Estimates for ideal, clean interfaces

compound; theory; remark; work of separation [J/m^2]
cubic LaS(100)/monoclinic As2S3(010); ML-predicted r2SCAN+rVV10; this method failed a lab check: work of separation; 1.24
Pmc21 InGaN2(010) [wurtzite (10-10)] on Pnma Ca2GeO4(100); ML-predicted r2SCAN+rVV10; -; 1.86
CuPd(110)/N-terminated Ta2N(11−21) interface; ML-predicted r2SCAN+rVV10; this method has passed no lab check, and failed one on pairs that react; 2.63
Ni(001)/B-terminated ScB2(11−21) interface; ML-predicted r2SCAN+rVV10; this method has passed no lab check, and failed one on pairs that react; 4.89
rhombohedral Ga3PO7(11-20)/tetragonal Ca4As2O(101); ML-predicted r2SCAN+rVV10; -; 2.49
cubic ZrN(100)/hexagonal MoC(10-10); ML-predicted r2SCAN+rVV10; -; 3.3
cubic TiN(100)/scheelite-type CaZnF4(112); ML-predicted r2SCAN+rVV10; this method failed a lab check: work of separation; 1.14
hexagonal Tm(10-11)/tetragonal Hf2Si(001); ML-predicted r2SCAN+rVV10; -; 3.32
cubic RuAl(110)/rhombohedral Pt2Te3(0001); ML-predicted r2SCAN+rVV10; -; 1.59
body-centered cubic V(110)/α-Tl(0001); ML-predicted r2SCAN+rVV10; -; 2.14
body-centered cubic W(110)/double perovskite Ca3WO6(010); ML-predicted r2SCAN+rVV10; this method failed a lab check: work of separation; 2.26
tetragonal Sr2ZnN2(001)/cubic FeS2(100); ML-predicted r2SCAN+rVV10; -; 0.84
Pm-3m ScRh3(100) on P6222 NbSi2(10-10); ML-predicted r2SCAN+rVV10; -; 5.35
β-BaCu4S3(011)/tetragonal Tb2O2Te(103); ML-predicted r2SCAN+rVV10; -; 1.02
full-Heusler Co2FeAl(111)/cubic RuGe(100); ML-predicted r2SCAN+rVV10; this method failed a lab check: work of separation; 3.75
tetragonal Ba2CaWO6(112)/tetragonal SrHCl(001); ML-predicted r2SCAN+rVV10; -; 0.7